# Neural-network predictions for real and hypothetical materials

[ML-r²SCAN] Y3Mg3Cu2Ag (P-62m, hexagonal): imaginary part of the dielectric constant due to interband transitions at 1 eV = 28.2